Surrogate-model predictions

formula & symmetry & system & functional & remark & result \\
\hline
monoclinic HfO₂ & P2₁/c & P-Na pair (PHf–NaHf) & surrogate HSE06 & shallow levels aren't counted & (-2/-4) CTL above the VBM 4.73 eV \\
fcc Rh & Fm3̄m & V_Rh-mediated C_Rh diffusion & ML-predicted r2SCAN & - & migration barrier 1.35 eV \\
monoclinic O₂Zr & - & Cu-In pair (Cuᵢ–In_Zr) & estimated HSE06 & - & binding energy for (In_Zr-Cuᵢ)• from In_Zr′ + Cuᵢ•• (> 0 is attractive) 0.72 eV \\
fluorite CaF₂ & - & Ta-Ge pair (TaCa–GeCa) & estimated HSE06 & - & binding energy for (Ge_Ca-Ta_Ca)•••• from Ge_Ca•• + Ta_Ca•• (> 0 is attractive) -0.8 eV \\
tetragonal SrTiO3 & I4/mcm & C on Sr's site next to Mg on Ti's site & ML-estimated HSE06 & shallow levels aren't counted & (-2/-4) CTL above the VBM 3.29 eV \\
3C-CSi & F4̄3m & interstitial Nb (Nbᵢ) diffusion, net charge +4 & ML-r2SCAN & - & migration barrier 2.7 eV \\
sapphire (Al₂O₃) & - & Ti-Be pair (TiAl–BeAl) & ML-predicted HSE06 & - & binding energy for neutral pair from neutral constituents (> 0 is attractive) 3.66 eV \\
C & Fd-3m & Ag migration by the vacancy mechanism, diamond-cubic, on C's site, paired with a vacancy of C, charge +1 & ML-HSE06 & - & migration barrier 8.67 eV \\
bixbyite In₂O₃ & Ia3̄ & interstitial Ru (Ruᵢ) diffusion, triply positive & ML-estimated HSE06 & - & migration barrier 1.79 eV \\
alpha-quartz O₂Si & P3₂21 & Cu-Se pair (Cuᵢ–Se_O) & ML-HSE06 & - & binding energy for E_F at the VBM (> 0 is attractive) -1.53 eV \\
zinc-blende GaP & - & Mo-Cu pair (MoGa–CuGa) & ML-HSE06 & - & binding energy for E_F at midgap (> 0 is attractive) 0.82 eV \\
ZnTe & F-43m & Ca on Zn's site next to Se on Te's site & ML-HSE06 & - & binding energy for E_F at the VBM (> 0 is attractive) 0.3 eV \\
zinc-blende AsGa & F4̄3m & W-O pair (WGa–OAs) & ML-HSE06 & - & binding energy for E_F at the CBM (> 0 is attractive) 0.98 eV \\
A-La₂O₃ & - & C-C pair (CO–CLa) & surrogate HSE06 & shallow levels aren't counted & (+1/-1) CTL above the VBM 3.3 eV \\
N₂OSi₂ & Cmc2₁ & vacancy-Li pair (VN–LiSi) & ML-estimated HSE06 & - & binding energy for (Li_Si-V_N)× from Li_Si′ + V_N• (> 0 is attractive) 3.64 eV \\
rutile GeO₂ & P4₂/mnm & interstitial Co (Coᵢ) diffusion, triply positive & ML-estimated r2SCAN & - & migration barrier 2.05 eV \\
rutile O₂Ti & P4₂/mnm & interstitial Mn (Mnᵢ) diffusion, doubly positive & ML-predicted HSE06 & - & migration barrier 0.79 eV \\
wurtzite GaN & - & Ge-As pair (GeGa–AsGa) & surrogate HSE06 & - & binding energy for neutral pair from neutral constituents (> 0 is attractive) 0.14 eV \\
wurtzite OZn & - & Li-Fe pair (Liᵢ–Fe_Zn) & ML-estimated HSE06 & - & binding energy for E_F at the CBM (> 0 is attractive) 0.09 eV \\
CuAu-I ordered In₀.₅Ga₀.₅As & P4̄m2 & Y-Fe pair (YIn–FeGa), an ordered alloy & ML-HSE06 & - & binding energy for E_F at midgap (> 0 is attractive) 0.05 eV \\
ordered Hf₀.₅Zr₀.₅O₂ & Pc & vacancy-Se pair (VHf–SeO), an ordered alloy & ML-HSE06 & - & binding energy for (Se_O-V_Hf)× from Se_O•• + V_Hf′′ (> 0 is attractive) 5.36 eV \\
HfO₄Si & I4₁/amd & P-C pair (PSi–CO) & ML-HSE06 & shallow levels aren't counted & (-3/-5) CTL above the VBM 7.18 eV \\
zinc-blende InP & F4̄3m & Sn-N pair (SnIn–NP) & ML-predicted HSE06 & - & binding energy for neutral pair from neutral constituents (> 0 is attractive) 0 eV \\
wurtzite AlN & P63mc & As on N's site next to a vacancy of N & ML-estimated HSE06 & shallow levels aren't counted & (+2/+1) CTL above the VBM 1.09 eV \\